WCrAsO6 [C2] (at 300 K) was studied in ML-r²SCAN+U, where its 100 × τ_4ph⁻¹/τ_total⁻¹ for heat-carrying modes equals 2.65. Within ML-r2SCAN, YTiAl5 [R-3m] is found to have an absorptive part of the interband relative permittivity at 0.5 eV of 51. Y₆PtIn₂ [P6̄2m, #189] was studied in ML-r2SCAN, where its stiffness matrix element C33 equals 82 GPa. Within ML-r²SCAN+rVV10, Bi₂Se₃(0001) covered by Be(0001) is found to have an interface dipole (ID) of 0.34 eV. Within ML-r2SCAN, Ca2MgIr3Sb4 [P21/m] is found to have a reflectance at 450 nm of 34.0 %. K₂LiSb [P6₃/mmc, #194] was studied in ML-r²SCAN+rVV10, where its D_calc equals 2.43 g cm⁻³. Within ML-r2SCAN, GeMo2N4 [R3m] is found to have a dielectric loss factor ε″ at 633 nm wavelength of 5.0. WNi4Au [F-43m] was studied in ML-r2SCAN, where its heat of formation with spin-orbit effects included equals 0.05 eV per atom. Rb2ReWO6 [P21/c] was studied in ML-r²SCAN+U, where its estimated minimum direct energy gap equals 0.92 eV. A neutral vacant Hf site (VHf) in Hf₆Cu₇Ni₁₆ [Fm3̄m, #225] (Hf-rich conditions) was studied in ML-r2SCAN, where its ΔM_net equals 0.00 μB. Within ML-r2SCAN, Ca2B2O5 [P21/c] is found to have a Debye temperature from the first moment of the phonon density of states of 1005 K. Li₃Zn₃Ti₆O₁₆ [P2₁, #4] was studied in ML-r²SCAN+U and HSE06, where its infrared intensity sum equals 32252 km/mol. Zn₆NiMnO₈ [P4/mmm, #123] was studied in ML-r²SCAN+U, where its phonon contribution to the Helmholtz free energy (T = 298 K) equals 25 meV/atom. Substitutional Gd on the La site (GdLa) in LaCuTeS [P2₁/c, #14] (in the growth limit that most favours this defect) was studied in ML-r²SCAN with HSE06 band edges (remark: further charges may be stable), where its defect formation energy ΔH_D,q (q = 0, E_F = E_V) equals 0.00 eV. Within ML-r2SCAN, Sr₂Mg₃Al [P6₃/mmc, #194] is found to have a density of electronic states at ε_F of 0.618 per eV per atom. LiLaPH [P4/nmm, #129] was studied in ML-r2SCAN, where its r2SCAN E_g w/o SOC equals 0.67 eV. Within ML-r2SCAN, Cs₂EuV₄O₁₂ [I4̄2m, #121] is found to have a μ_0M of 0.260 T. La₈Mn₂₁F₇ [Pc, #7] was studied in ML-r2SCAN, where its density of electronic states at ε_F equals 0.508 per eV per atom. YZnO₂F [R3m, #160] was studied in ML-r2SCAN, where its magnetic moment per atom equals 0.000 Bohr magnetons per atom. MnSn2F6 [C2/c] was studied in ML-r²SCAN+U, where its estimated minimum direct energy gap equals 3.75 eV. BaB₂Se₄ [Cc, #9] was studied in ML-r²SCAN+rVV10 shifted to the HSE06 gap, where its long-wavelength index of refraction equals 2.35. Within ML-r2SCAN, SbSn₈ [Cmmm, #65] is found to have a V/N of 29.0 A^3/atom. GeTa₄Te₄ [P4/mmm, #123] was studied in ML-r2SCAN, where its reflectance at 650 nm equals 41.6 %. Within ML-r2SCAN, Rh₂TiAl [I4/mmm, #139] is found to have a dielectric loss factor ε″ at 633 nm wavelength of 19.2. Re₄P₅Te₄ [F4̄3m, #216] was studied in ML-r²SCAN+rVV10, where its cohesive energy E_c equals 4.80 eV per atom. Ta3Nb4Ir [P4/mmm] was studied in ML-r2SCAN, where its total DOS at the Fermi energy calculated with SOC equals 0.90 per eV per atom. ScCo₂RuB [P4/mmm, #123] was studied in ML-r2SCAN, where its stiffness matrix element C66 equals 81.5 GPa. Within ML-r²SCAN+rVV10, the Sr(111)/Al₂O₃(100) (β-gallia structure) interface (remark: this method failed a lab check) is found to have a contact angle of 78 °. PFeCrO4 [Imma] (at 300 K) was studied in ML-r²SCAN+U, where its lattice thermal conductivity at a crystallite size of 100 nm equals 7.9 W/(m K). Sr₂Ga₂SiO₇ [P2₁, #4] was studied in ML-r2SCAN, where its maximum k_t² equals 0.19 %. CrMn₂ [P3̄m1, #164] was studied in ML-PBEsol, where its V/N equals 11.2 A^3/atom. Y₃AlZn₂Ga₈ [Immm, #71] was studied in ML-r2SCAN, where its dielectric loss factor ε″ at 633 nm wavelength equals 32.3.